Estimated by a model fitted to DFT

surrogate r2SCAN+rVV10 gives Ir(001) on V-terminated V2AlC(0001) (remark: this method has passed no lab check, and failed one on pairs that react) a work of separation (WoS) of 6.6 J m⁻².